Surrogate-model predictions for known or invented materials:

## monoclinic SrGaTaO5 (C2/c, monoclinic), Fe_Ta defect, at the allowed chemical potentials that minimize its formation energy
ML-r2SCAN with HSE06 band edges results
remark: further charges may be stable
E_form (EF at midgap): 1.1 eV

## tetragonal Ag2BeSnS4 (I-4, tetragonal), N_S defect, at the allowed chemical potentials that minimize its formation energy
ML-r2SCAN with HSE06 band edges results
remark: further charges may be stable
E_form (EF at midgap): 2.9 eV

## orthorhombic ZrO2 (Pca21, orthorhombic), substitutional vanadium impurity at the Zr site, at the allowed chemical potentials that minimize its formation energy
ML-r2SCAN with HSE06 band edges results
remark: further charges may be stable
E_form (EF at midgap): 1.0 eV

## monoclinic Mg3HgO4 (P21, monoclinic), Mg_Hg defect, at the allowed chemical potentials that minimize its formation energy
ML-r2SCAN+rVV10 with HSE06 band edges results
remark: further charges may be stable
E_form (EF at midgap): 0.0 eV

## tetragonal GaGe2As (I-42d, tetragonal), Te_As defect, at the allowed chemical potentials that minimize its formation energy
ML-r2SCAN with HSE06 band edges results
remark: further charges may be stable
E_form (EF at midgap): 0.7 eV

## trigonal BeRe2O8 (P-3m1, trigonal), Re_Be defect, at the allowed chemical potentials that minimize its formation energy
ML-r2SCAN with HSE06 band edges results
remark: further charges may be stable
E_form (EF at midgap): 1.8 eV

## orthorhombic BaTeS3 (Pnma, orthorhombic), P_S defect, at the allowed chemical potentials that minimize its formation energy
ML-r2SCAN with HSE06 band edges results
remark: further charges may be stable
E_form (EF at midgap): 3.6 eV

## AlInSb2 (P-4m2, No. 115), dysprosium at the indium position, in the growth that favours it most
ML-r2SCAN+rVV10 with HSE06 band edges results
remark: further charges may be stable
E_form (EF at midgap): 1.9 eV